Surrogate-model predictions

Calculations on C on O's site next to Cu on La's site in hexagonal La2O3 in P-3m1 with ML-estimated HSE (remark: shallow levels aren't counted) yield a trap level E_t − E_v (+4/+2) of 2.63 eV.

Calculations on Zn on Zr's site next to a vacancy of Zr in monoclinic ZrO2 in P21/c with estimated HSE (remark: shallow levels aren't counted) yield a trap depth E_c − E_t (−2/−4) of 2.89 eV.